Estimated by a model fitted to DFT

formula & method & remark & work of separation W$_{sep}$ [J/m^2] \\
\hline
V$_{3}$Si(110) [Pm-3n]/TlCl(110) [Pm-3m] junction & surrogate r2SCAN+rVV10 & this method failed a lab check: work of separation & 1.55 \\
W(110) [Im-3m]/ZrSi$_{2}$(001) [Cmcm] junction & surrogate r2SCAN+rVV10 & - & 4.24 \\
Y(0001) on Ta-ended TaB2(0001) (aluminium diboride structure) & surrogate r2SCAN+rVV10 & this method has passed no lab check, and failed one on pairs that react & 3.34 \\
NbAs$_{2}$(001) [C2/m]/TbMg(111) [Pm-3m] junction & surrogate r2SCAN+rVV10 & - & 3.33 \\
LuS(100) [Fm-3m]/NdPt$_{2}$(110) [Fd-3m] junction & surrogate r2SCAN+rVV10 & - & 2.34 \\
MgAu(110) grown on BaSnF6(11-20) & surrogate r2SCAN+rVV10 & this method failed a lab check: work of separation & 0.64 \\
AuSn$_{4}$(001) [Ccce]/Sb(0001) [R-3m] junction & surrogate r2SCAN+rVV10 & - & 0.54 \\
Ta$_{3}$AlC$_{2}$(0001) [P6$_{3}$/mmc]/InP(111)A [F-43m] junction & surrogate r2SCAN+rVV10 & this method failed a lab check: work of separation & 3.33 \\
Tl(0001)/tugarinovite-type WO$_{2}$(111) interface & surrogate r2SCAN+rVV10 & this method has passed no lab check, and failed one on pairs that react & 0.75 \\
La(0001) [P6$_{3}$/mmc]/CdCl$_{2}$(0001) [R-3m] junction & surrogate r2SCAN+rVV10 & this method failed a lab check: work of separation & 0.85 \\
I41/amd HfSiO4(110) on Pnma ThSe2(100) & surrogate r2SCAN+rVV10 & - & 0.75 \\
YPt$_{3}$(110) [Pm-3m]/ZnGa$_{2}$O$_{4}$(110) [Fd-3m] junction & surrogate r2SCAN+rVV10 & this method failed a lab check: work of separation & 2.03 \\
Hf(0001) [P6$_{3}$/mmc]/SrMg$_{2}$Sb$_{2}$(10-11) [P-3m1] junction & surrogate r2SCAN+rVV10 & this method failed a lab check: work of separation & 1.5 \\
Pm-3m Ba3SnO(110) on Fd-3m LiGa(110) & surrogate r2SCAN+rVV10 & - & 0.86 \\
Pb(001) on TiAl-ended Ti3AlN(001) (antiperovskite structure) & surrogate r2SCAN+rVV10 & this method has passed no lab check, and failed one on pairs that react & 1.51 \\
K(111) [Im-3m]/Pd$_{2}$Si(0001) [P-62m] junction & surrogate r2SCAN+rVV10 & - & 1.23 \\
Ta$_{2}$C(10-10) [P-3m1]/Cu$_{3}$Al(001) [Pmmn] junction & surrogate r2SCAN+rVV10 & - & 4.34 \\
Li$_{3}$N(11-20) [P6/mmm]/TlAsS$_{2}$(001) [P2$_{1}$/c] junction & surrogate r2SCAN+rVV10 & - & 1.25 \\
AuZn(100) [Pm-3m]/LaNi$_{2}$(100) [Fd-3m] junction & surrogate r2SCAN+rVV10 & - & 3.05 \\
Ag$_{2}$F(10-10) [P-3m1]/TaNi$_{2}$(001) [I4/mmm] junction & surrogate r2SCAN+rVV10 & - & 2.59 \\
P42/mnm RuO2(101) on R-3c LaAlO3(10-11) & surrogate r2SCAN+rVV10 & this method failed a lab check: work of separation & 1.44 \\
I41/amd Sn(101) on Pm-3m TbHg(111) & surrogate r2SCAN+rVV10 & - & 2.15 \\
Mo$_{3}$Ge(100) [Pm-3n]/Ag(111) [Fm-3m] junction & surrogate r2SCAN+rVV10 & - & 2.49 \\
Ce(001)/MnP-type IrSi(011) interface & surrogate r2SCAN+rVV10 & this method has passed no lab check, and failed one on pairs that react & 3.73 \\
MgCu$_{2}$(111) [Fd-3m]/InP(111)B [F-43m] junction & surrogate r2SCAN+rVV10 & this method failed a lab check: work of separation & 2.15 \\
K$_{3}$AuO(110) [Pm-3m]/Y$_{2}$O$_{3}$(110) [Ia-3] junction & surrogate r2SCAN+rVV10 & - & 1.26 \\
AcCl$_{3}$(10-10) [P6$_{3}$/m]/GaP(111)B [F-43m] junction & surrogate r2SCAN+rVV10 & - & 0.21 \\
YZn(100) [Pm-3m]/Ir$_{3}$Si(001) [I4/mcm] junction & surrogate r2SCAN+rVV10 & - & 5.34 \\
CuAlSe$_{2}$(110) [I-42d]/Li$_{2}$S(110) [Fm-3m] junction & surrogate r2SCAN+rVV10 & - & 1.17 \\
P4132 Nb3Al2C(100) on P63/mmc VP(10-10) & surrogate r2SCAN+rVV10 & - & 3 \\
SrCaSn(100) [Pnma]/PbI$_{2}$(0001) [P6$_{3}$mc] junction & surrogate r2SCAN+rVV10 & - & 0.36 \\
Fm-3m PbTe(111) on P-3m1 AgScSe2(10-12) & surrogate r2SCAN+rVV10 & - & 0.45 \\